Estimated by a model fitted to DFT

According to ML-HSE06, substitutional Se on the O site paired with a single Ge atom replacing Al at nearest-neighbour distance in α-Al2O3 (remark: shallow levels aren't counted) has a ε(+3/+2) above the valence band maximum of 0.81 eV.
According to ML-estimated HSE06, Ga on C's site next to interstitial Li in 4H-SiC has a complex binding energy with E_F at the conduction band's bottom of 0.93 eV.
According to ML-predicted HSE06, one N atom in an interstitial position in the first coordination shell of the Na_Hf substitutional defect in monoclinic HfO2 in P21/c has a binding energy (positive if they attract) (Na_Hf(-3) + N_i(-3) → Na_Hf–N_i(-6)) of -1.28 eV.
According to surrogate HSE06, N occupying one B site paired with the P_N substitutional defect at nearest-neighbour distance in bulk hexagonal BN has a binding energy (positive if they attract) (N_B(-1) + P_N(0) → N_B–P_N(-1)) of 3.66 eV.
At the ML-r2SCAN level, Fe interstitial in the +2 charge state in ZrO2 in P21/c (monoclinic) shows a diffusion barrier of 3.09 eV.
According to ML-predicted HSE06, a single Zr atom replacing Si paired with one Na atom in place of a host Si atom at nearest-neighbour distance in quartz (SiO2) in P3221 has a binding energy with the Fermi level at the valence band's top of 0.89 eV.
According to estimated HSE06, As on O's site next to Zn on Hf's site in HfSiO4 in I41/amd (remark: shallow levels aren't counted) has a depth of the +1/0 level below the CBM of 4.51 eV.
According to ML-HSE06, a Hf_Ga substitution next to a K atom at an interstitial site in α-GaN has a binding energy of the complex formed via Hf_Ga(+1) + K_i(+1) → Hf_Ga–K_i(+2) of -0.35 eV.
At the surrogate HSE06 level, one C atom in place of a host O atom and a single Na interstitial side by side in anatase TiO2 in I41/amd shows a binding energy (positive if they attract) (C_O(-2) + Na_i(+1) → C_O–Na_i(-1)) of 0.26 eV.
At the estimated HSE06 level, the Al_Si-O_i complex in β-Si3N4 in P63/m shows a binding energy (positive if they attract) (Fermi level at the valence band's top) of 0.81 eV.
According to estimated HSE06, the Li_Ga-Si_O complex in beta-Ga2O3 in C2/m (remark: shallow levels aren't counted) has a thermodynamic +2/0 level above the valence band of 3.22 eV.
According to ML-predicted HSE06, the Pt_Ge-Co_i pair in diamond-cubic Ge in Fd-3m has a binding energy, neutral complex from neutral partners of 1.09 eV.
According to ML-HSE06, the first-neighbour pair formed by N at an interstitial site and the Na_i defect in hexagonal La2O3 in P-3m1 has an energy gain upon N_i(-1) + Na_i(-1) → N_i–Na_i(-2) of 0.38 eV.
According to estimated HSE06, the first-neighbour pair formed by an interstitial Cl atom and substitutional Ag on the Si site in silicon (remark: shallow levels aren't counted) has a distance of the +1/0 level below the conduction band of 0.76 eV.
At the ML-HSE06 level, the As_Si-O_Ge pair in zinc-blende SiGe in F-43m (an ordered alloy) shows an energy lowering upon pairing, As_Si(+1) + O_Ge(-2) → As_Si–O_Ge(-1) of 1.66 eV.
According to estimated HSE06, the nearest-neighbour configuration of Na at an interstitial site and As on the P sublattice in zinc-blende InP has a binding energy (positive if they attract) (Fermi level at the valence band's top) of 0.03 eV.
At the surrogate HSE06 level, an extra Ni atom between lattice sites directly beside an extra Ni atom between lattice sites in bixbyite Sc2O3 (remark: shallow levels aren't counted) shows a position of the +1/0 level above the VBM of 3.47 eV.
At the ML-predicted HSE06 level, a complex of the Li_Al substitutional defect and a single Na interstitial at nearest-neighbour separation in wurtzite AlN in P63mc shows a reaction energy gain for Li_Al(-1) + Na_i(+1) → Li_Al–Na_i(0) of 1.34 eV.
According to ML-HSE06 hybrid DFT, interstitial Cu next to interstitial vanadium (V, which isn't a vacancy) in zinc-blende CdTe in F-43m has an association energy (Cuᵢ[+] + vanadiumᵢ[+] ⇌ (Cuᵢ-vanadiumᵢ)[2+], isolated defects minus complex) of -0.07 eV.